Q: What does ML-r2SCAN meta-GGA give for the neutral tin vacancy (VSn) in MgGa₆Sn₂ (C2/m) (under tin-rich conditions)?
A: The defect formation energy is 0.4 eV.

Q: What does ML-HSE06+D3 give for the neutral sulfur vacancy (VS) in Dy₂H₄S (R3̄m) (under sulfur-rich conditions)?
A: The defect formation energy is 4.6 eV.

Q: What does ML-HSE06+D3 give for a neutral S vacancy in Sr2Li2UGaS7 (R3m) (S-rich)?
A: The defect formation energy is 2.4 eV.

Q: What does ML-r2SCAN meta-GGA give for the neutral zirconium vacancy (VZr) in MgSc₂ZrO₆ (R3) (under zirconium-rich conditions)?
A: The defect formation energy is 16.0 eV.

Q: What does ML-r2SCAN meta-GGA give for the neutral cobalt vacancy (VCo) in Co₅Mn₃Al₇Si (R3m) (under cobalt-rich conditions)?
A: The defect formation energy is 0.4 eV.

Task: estimate the ML-r2SCAN+U result for the neutral platinum vacancy (VPt) in NiPtF₆ (R3̄) (under platinum-rich conditions).
Answer: defect formation energy 9.7 eV

Task: estimate the ML-r2SCAN meta-GGA result for a neutral O vacancy in Gd3Sc2Al3O12 (P1) (O-rich).
Answer: defect formation energy 6.8 eV

Q: What does ML-r2SCAN meta-GGA give for a neutral S vacancy in InS (P21/c) (S-rich)?
A: The defect formation energy is 2.4 eV.

Q: What does ML-r2SCAN+rVV10 give for the neutral oxygen vacancy (VO) in Ga₃AlO₆ (C2) (under oxygen-rich conditions)?
A: The defect formation energy is 4.8 eV.

Task: estimate the ML-r2SCAN meta-GGA result for the neutral boron vacancy (VB) in Tb₂Sc₁₂B₄C (R3̄c) (under boron-rich conditions).
Answer: defect formation energy 1.9 eV

Task: estimate the ML-r2SCAN meta-GGA result for the neutral ruthenium vacancy (VRu) in La₇Zr₃Po₈BiRu₄ (I4/mmm) (under ruthenium-rich conditions).
Answer: defect formation energy 0.2 eV

Q: What does ML-r2SCAN+U give for the neutral oxygen vacancy (VO) in CaPbMn₂O₆ (Pmc2₁) (under oxygen-rich conditions)?
A: The defect formation energy is 2.3 eV.

Q: What does ML-r2SCAN meta-GGA give for the neutral yttrium vacancy (VY) in YZnSn₂ (Cmcm) (under yttrium-rich conditions)?
A: The defect formation energy is 2.5 eV.

Q: What does ML-r2SCANh give for the neutral oxygen vacancy (VO) in platinum dioxide (PtO₂) (P3̄m1) (under oxygen-rich conditions)?
A: The defect formation energy is 2.4 eV.

Q: What does ML-HSE06+D3 give for the neutral selenium vacancy (VSe) in DyGeSe₃ (R3̄) (under selenium-rich conditions)?
A: The defect formation energy is 2.4 eV.

Q: What does ML-r2SCAN meta-GGA give for the neutral mercury vacancy (VHg) in HgAg₃Al₂ (C2/m) (under mercury-rich conditions)?
A: The defect formation energy is 0.4 eV.